# Surrogate-model predictions for possibly hypothetical materials (not calculations)

According to ML-r2SCAN meta-GGA, Dy2Fe3Al [P63/mmc] has an E_coh with spin-orbit coupling of 4.41 eV per atom.